Output of a DFT surrogate (not first-principles results)

* orthorhombic PtTaTe$_{5}$ [Cmcm]: ML-r2SCAN+rVV10 ω$_{p}$ 3.07 eV
* triclinic Cs$_{2}$SiTeAs$_{8}$ [P$\bar{1}$], (100) face, from the bulk band edges: ML-HSE06 valence band maximum below the vacuum level 4.03 eV
* triclinic C$_{2}$H$_{9}$N$_{4}$RbO$_{3}$S [P$\bar{1}$]: ML-HSE06 high-frequency dielectric constant 2.56
* Li2SrGeO4 [I-42m]: ML-r2SCAN r2SCAN-BTE orientationally averaged lattice thermal conductivity at room temperature in the isotopically pure limit 6.2 W/mK
* tetragonal Al$_{4}$GaNi$_{3}$Sr$_{2}$ [P$\bar{4}$m2]: ML-r2SCAN ω$_{p}$ 4.50 eV
* triclinic K$_{2}$NF$_{7}$ [P$\bar{1}$]: ML-r2SCAN K$_{0}$ 15.5 GPa
* tetragonal SrB$_{2}$Si$_{3}$S$_{10}$ [P4/mcc]: ML-r2SCAN K$_{0}$ 27.2 GPa
* monoclinic HfThO$_{4}$ [P2/c], (11$\bar{1}$) face: ML-r2SCAN valence band maximum below the vacuum level 6.59 eV
* a-SiO$_{2}$–Nb$_{2}$O$_{5}$–P$_{2}$O$_{5}$ (74.2 mol% SiO$_{2}$, 17.6 mol% Nb$_{2}$O$_{5}$, 8.2 mol% P$_{2}$O$_{5}$): ML-r2SCAN with HSE06's shift (remark: a learned potential made the glass; this method failed a lab check) predicted Tauc band gap 4.67 eV
* tetragonal In$_{2}$NdO$_{4}$Cl [P4/mmm], (001) face, from the bulk band edges: ML-r2SCAN (remark: 4f levels left out) valence band maximum below the vacuum level 7.45 eV
* trigonal ScMg$_{2}$C [P$\bar{3}$m1]: ML-PBEsol K$_{0}$ 64 GPa
* monoclinic InAl$_{4}$Mg$_{6}$Sb$_{4}$As$_{13}$ [P2$_{1}$/m]: ML-r2SCAN high-frequency dielectric constant 10.6
* monoclinic Y$_{4}$N$_{2}$S$_{3}$ [C2/c]: ML-r2SCAN total (electronic + ionic) dielectric constant 15.7
* tetragonal Pd$_{9}$Nb$_{2}$Sc [I4/mmm], (110) face: ML-r2SCAN workfunction 4.43 eV
* monoclinic MnSrRbCl$_{5}$ [C2/c]: ML-HSE06 predicted E$_{gap}$ 5.70 eV
* tetragonal Cu$_{2}$TlTe$_{2}$ [I4/mmm], (112) face: an ML model of the study of adsorption in HSE06+D4 (starting from r2SCAN's structures) ΔE$_{ads}$(OH) at the HSE06-D4 level 0.76 eV
* amorphous Mo76B24 oxynitride with 63% N: ML-r2SCAN (remark: a learned potential made the glass) static relative permittivity 19.5
* TiCu$_{2}$Al in contact with silicon (110), with Bi segregation: ML-r2SCAN with HSE06 band edges (remark: this method failed a lab check) n-type SBH 0.27 eV
* orthorhombic Ge$_{3}$Se$_{2}$S [Pnma], S$_{\mathrm{Se}}$ defect: ML-r2SCAN with HSE06 band edges (remark: further charges may be stable) trap level E$_{t}$ − E$_{v}$ (+1/0) 0.01 eV
* P63/mmc Sc2O2S(0001) on F-43m InP(110): ML-r2SCAN+rVV10 with HSE06 band edges VBM of Sc$_{2}$O$_{2}$S relative to InP -0.81 eV
* MgEr on Si(001), with segregated Cl: ML-r2SCAN with HSE06 band edges (remark: this method failed a lab check; 4f levels left out) n-type SBH 0.19 eV
* Hf2VB4 [Immm]: ML-r2SCAN K$_{0}$ 236 GPa
* RbHf3N4 [I4/mmm], (001) surface: ML-r2SCAN workfunction 2.25 eV
* WC-type zirconium monotelluride (11$\bar{2}$0) grown on orthorhombic La$_{3}$TaO$_{7}$ (110): ML-r2SCAN+rVV10 (remark: this method failed a lab check) work per unit area to separate the interface into two free surfaces 1.43 J m⁻²
* cubic Cu$_{7}$Te$_{4}$ [I$\bar{4}$3m], (110) face: ML-r2SCAN workfunction 4.92 eV
* orthorhombic LaAsTe (001)/tetragonal KGa$_{3}$ (112) junction: ML-r2SCAN+rVV10 with HSE06 band edges VBM of LaAsTe relative to KGa$_{3}$ -0.33 eV
* a-SiO$_{2}$–Sn$_{3}$Tc interface: ML-r2SCAN (remark: a learned potential made the glass; this method failed a lab check) Φ$_{m}$,eff 4.18 eV
* orthorhombic CrInZnSe$_{4}$ [Imma], Cr$_{\mathrm{In}}$ defect: ML-r2SCAN+rVV10 with HSE06 band edges (remark: further charges may be stable) trap level E$_{t}$ − E$_{v}$ (+1/0) 0.07 eV
* P dissolved in Ti at 400 K: ML-r2SCAN GB segregation free energy -0.69 eV
* tetragonal RhPd$_{18}$Sn$_{4}$Al$_{3}$Tb [P4/mmm], (100) face: ML-r2SCAN workfunction 4.41 eV
* TiCoB [Pnma], (012) surface: ML-r2SCAN surface energy γ 3.09 J m⁻²
* P63/mmc Ti3AlC2(0001) on P21/m Zn3Mo2O9(001): ML-r2SCAN+rVV10 with HSE06 band edges (remark: this method failed a lab check) n-type SBH 0.91 eV